Surrogate-model predictions

compound, system, method, remark, result
baddeleyite-type HfO₂, pair made of zirconium substituting for hafnium and lithium substituting for hafnium, ML-HSE, shallow levels aren't counted, transition level below conduction band (0/-1) 4.57 eV
alpha-Al₂O₃, pair made of indium substituting for aluminum and iodine substituting for oxygen, ML-predicted HSE, -, binding energy (positive if they attract) (I_O(-1) + In_Al(0) → I_O–In_Al(-1)) 1.43 eV